The numbers that follow are not calculations or measurements: all are machine-learned estimates of what the specified method would give. Some random noise has been added.

When vanadium on the Ga sublattice and As substituting for Ga on neighbouring sites in Ga2O3 (remark: all defects neutral) is treated with estimated HSE06, the binding energy is 0.79 eV.
For reference, the estimated HSE06 neutral binding energy (referenced to the two isolated neutral defects, positive if pairing is favoured) for the Sb_S substitutional defect paired with Mn occupying one Mo site at nearest-neighbour distance in monolayer MoS2 is about 1.4 eV.
Question: For Na substituting for Al immediately neighbouring a single Sb atom replacing As in AlAs (remark: all defects neutral), what is the defect-pair binding energy in estimated HSE06? Answer: 0.4 eV.
Method: estimated HSE06; property: pair binding strength (energy by which the neutral pair lies below its separate neutral constituents); structure: a single Sc atom replacing Si next to Ag occupying one Si site in 3C-SiC; value: about -0.06 eV.
The binding energy (energy released when two neutral defects form a neutral pair) for the 1NN complex of the Co_i defect with vanadium on the Si sublattice in Si2N2O (Cmc21), according to estimated HSE06, is 2.07 eV.
The estimated HSE06 result for the pair stabilization energy (energy saved by combining two neutral defects into a neutral complex) of the nearest-neighbour pair of vanadium substituting for Ti and substitutional Al on the Ti site in TiO2 (P42/mnm) is 3.0 eV.
Estimated HSE06 predicts the complex binding energy (sum of the two neutral formation energies minus that of the neutral pair) for an interstitial Pt atom with one vanadium atom in an interstitial position as its nearest neighbour in GaP to be about 1.2 eV.
Method: estimated HSE06; property: defect binding energy (pair and separate parts all uncharged, positive means bound); structure: a vacant Zn site paired with the Sr_Zn substitutional defect at nearest-neighbour distance in ZnS (F-43m); value: 0.9 eV.
For a system consisting of the nearest-neighbour configuration of the N_i defect and a single Pt interstitial in cuprite Cu2O, the estimated HSE06 binding energy (cost of moving the two defects far apart, all species neutral) is about 3.13 eV.
In this work, the pair binding strength (energy by which the neutral pair lies below its separate neutral constituents) for the first-neighbour pair formed by an interstitial Hf atom and a single Cu atom replacing Si in HfSiO4 (I41/amd) at the estimated HSE06 level is 10.28 eV.
Estimated HSE06 puts the association energy (energy released on pairing, with all species neutral) for the Mo adatom and one O atom adsorbed on the sheet on neighbouring sites in monolayer MoTe2 at 1.05 eV.
We report the estimated HSE06 defect-defect binding energy for the P_O substitutional defect with Hf at an interstitial site as its nearest neighbour in SiO2 (remark: all defects neutral) as 5.28 eV.
We report the estimated HSE06 neutral complex binding energy for the 1NN complex of a single Ti interstitial with Cl at a site normally held by O in bixbyite In2O3 as about -0.7 eV.
Modelling the Mn_Zn substitutional defect next to the S interstitial in wurtzite ZnO with estimated HSE06, one finds that the pair binding strength (energy by which the neutral pair lies below its separate neutral constituents) is 2.3 eV.
In the case of a complex of one Sn atom in place of a host Al atom and an empty Al lattice site at nearest-neighbour separation in Al2O3 (R-3c) (remark: all defects neutral), the defect-pair binding energy from estimated HSE06 is 7.3 eV.
